Machine-learning estimates, not calculations

1. monoclinic HfO2, Sn_Hf–P_O complex: ML-estimated HSE06 hybrid DFT pairing energy (energy released on pairing) for (P_O-Sn_Hf)^{3+} formed from P_O^{3+} + Sn_Hf^{0} 0.87 eV
2. c-BN, Ti_B–N_B complex: estimated HSE06 hybrid DFT pairing energy (energy released on pairing) for EF at the VBM -1.11 eV
3. 4H-SiC (P63mc), Ga on C's site next to W on C's site: ML-estimated HSE06 hybrid DFT pairing energy (energy released on pairing) for (Ga_C-W_C)^{+} formed from Ga_C^{-} + W_C^{2+} 1.11 eV
4. zinc-blende InP (F-43m, #216), vanadium interstitial neighboring Ga replacing P: surrogate HSE06 hybrid DFT pairing energy (energy released on pairing) for neutral pair from neutral constituents 1.97 eV
5. zircon-type HfSiO4, Zn_Si–Al_Si complex: surrogate HSE06 hybrid DFT pairing energy (energy released on pairing) for (Al_Si-Zn_Si)^{0} formed from Al_Si^{0} + Zn_Si^{0} 0.68 eV
6. C (Fd-3m), Bi on C's site next to Lu on C's site: ML-predicted HSE06 hybrid DFT pairing energy (energy released on pairing) for neutral pair from neutral constituents 3.99 eV
7. monoclinic ZrO2 (P2_1/c, #14), Li_Zr–B_Zr complex: estimated HSE06 hybrid DFT pairing energy (energy released on pairing) for EF at midgap 0.13 eV
8. ZB GaAs, V_As–Mn_Ga complex: ML-HSE06 hybrid DFT pairing energy (energy released on pairing) for neutral pair from neutral constituents 1.53 eV
9. wurtzite AlN (P6_3mc, #186), S_N–Nb_Al complex: estimated HSE06 hybrid DFT pairing energy (energy released on pairing) for neutral pair from neutral constituents 1.24 eV
10. α-BeO, V_Be–Br_O complex: ML-predicted HSE06 hybrid DFT pairing energy (energy released on pairing) for (Br_O-V_Be)^{-} formed from Br_O^{+} + V_Be^{2-} 3.17 eV
11. beta-Ga2O3 (C2/m, #12), Sn_Ga–Ba_Ga complex: ML-HSE06 hybrid DFT pairing energy (energy released on pairing) for (Ba_Ga-Sn_Ga)^{0} formed from Ba_Ga^{-} + Sn_Ga^{+} 0.38 eV
12. sapphire (Al2O3), Si_O–C_Al complex: surrogate HSE06 hybrid DFT pairing energy (energy released on pairing) for (C_Al-Si_O)^{7+} formed from C_Al^{+} + Si_O^{6+} 1.09 eV
13. B4 ZnO, V_Zn–As_Zn complex: estimated HSE06 hybrid DFT pairing energy (energy released on pairing) for (As_Zn-V_Zn)^{0} formed from As_Zn^{2+} + V_Zn^{2-} 2.2 eV
14. alpha-quartz GeO2 (P3_121, #152), Na_Ge–Al_Ge complex: ML-estimated HSE06 hybrid DFT pairing energy (energy released on pairing) for (Al_Ge-Na_Ge)^{2+} formed from Al_Ge^{0} + Na_Ge^{2+} 1.64 eV
15. diamond-cubic Ge, vanadium interstitial neighboring substitutional Al: surrogate HSE06 hybrid DFT pairing energy (energy released on pairing) for (Al_Ge-vanadium_i)^{0} formed from Al_Ge^{-} + vanadium_i^{+} 0.6 eV
16. α-quartz SiO2 (P3221), Nb on Si's site next to a vacancy of O: estimated HSE06 hybrid DFT pairing energy (energy released on pairing) for EF at the VBM -0.73 eV
17. HfZrO4 (Pc), B on Hf's site next to Ga on Hf's site, an ordered alloy: surrogate HSE06 hybrid DFT pairing energy (energy released on pairing) for (B_Hf-Ga_Hf)^{+} formed from B_Hf^{+} + Ga_Hf^{0} 1.2 eV
18. zinc-blende Si0.5Ge0.5, N_Si–C_Si complex, an ordered alloy: ML-estimated HSE06 hybrid DFT pairing energy (energy released on pairing) for (C_Si-N_Si)^{+} formed from C_Si^{0} + N_Si^{+} 0.04 eV
19. hexagonal La2O3 (P-3m1, #164), Ti_La–Fe_La complex: ML-HSE06 hybrid DFT pairing energy (energy released on pairing) for (Fe_La-Ti_La)^{3+} formed from Fe_La^{2+} + Ti_La^{+} 0.17 eV
20. 2H-MoS2, V_S–Ge_Mo complex: surrogate HSE06 hybrid DFT pairing energy (energy released on pairing) for (Ge_Mo-V_S)^{-} formed from Ge_Mo^{-} + V_S^{0} 0.81 eV
21. zinc-blende GaP (F-43m), La on Ga's site next to La on Ga's site: ML-predicted HSE06 hybrid DFT pairing energy (energy released on pairing) for EF at the CBM -0.07 eV
22. bixbyite In2O3, O_i–S_O complex: ML-estimated HSE06 hybrid DFT pairing energy (energy released on pairing) for (S_O-O_i)^{5+} formed from S_O^{4+} + O_i^{+} 2.06 eV
23. anatase TiO2 (I4_1/amd, #141), H_i–Be_Ti complex: ML-HSE06 hybrid DFT pairing energy (energy released on pairing) for (Be_Ti-H_i)^{2+} formed from Be_Ti^{+} + H_i^{+} 0.48 eV
24. Cu2O (Pn-3m), Sn on Cu's site next to interstitial Cu: estimated HSE06 hybrid DFT pairing energy (energy released on pairing) for (Sn_Cu-Cu_i)^{2+} formed from Sn_Cu^{+} + Cu_i^{+} -0.46 eV